Estimates for ideal, clean interfaces

We ran surrogate r2SCAN+rVV10 on rubidium chloride (100) (Fm-3m) grown on barium germanate (001) (P2_12_12_1) and found that its work of separation is 0.5 J m-2.

We ran surrogate r2SCAN+rVV10 on V3Ge(100) (Pm-3n) grown on GeAsSe(001) (Pnna) (remark: this method failed a lab check: work of separation) and found that its work of separation is 2.4 J m-2.

When rhenium(0001) (P6_3/mmc) grown on SrMg(100) (Pm-3m) is calculated with surrogate r2SCAN+rVV10, the work of separation is 2.5 J m-2.

When P63mc MoN(11-20) on C2/m Hf2Te(100) is calculated with surrogate r2SCAN+rVV10, the work of separation is 2.6 J m-2.